Task: estimate the ML-r2SCAN+rVV10 with HSE06 band edges result for monolayer SnSe2 on TaC(100) (remark: this method failed a lab check).
Answer: electron barrier 0.0 eV